{"compound": "amorphous SiO2–Sc2O3–Ta2O5–TiO2 (56.8 mol% SiO2, 27.7 mol% Sc2O3, 7.4 mol% Ta2O5, 8.1 mol% TiO2)", "method": "ML-r2SCAN", "remark": "a learned potential made the glass", "per-atom formation energy [eV/atom]": -3.21}
{"compound": "amorphous Si6As49Sb27S18 (at.%)", "method": "ML-r2SCAN+D3", "remark": "a learned potential made the glass", "per-atom formation energy [eV/atom]": -0.02}
{"compound": "amorphous Al2O3–SiO2–La2O3 (55.1 mol% Al2O3, 30.5 mol% SiO2, 14.4 mol% La2O3)", "method": "ML-r2SCAN", "remark": "a learned potential made the glass", "per-atom formation energy [eV/atom]": -3.22}
{"compound": "amorphous Ge26Si10As11Se53 (at.%)", "method": "ML-r2SCAN+D3", "remark": "a learned potential made the glass", "per-atom formation energy [eV/atom]": -0.17}